Machine-learning estimates, not calculations

* quartz-type GeO2, Mg occupying one Ge site and the Ti_Ge substitutional defect on neighbouring sites: ML-estimated HSE06 (remark: shallow levels aren't counted) depth of the +2/+1 level below the CBM 5.11 eV
* 3C-SiC, nearest-neighbor pair of an extra, interstitial F atom and In at a C site: ML-HSE06 (remark: shallow levels aren't counted) transition level below conduction band (0/-1) 0.66 eV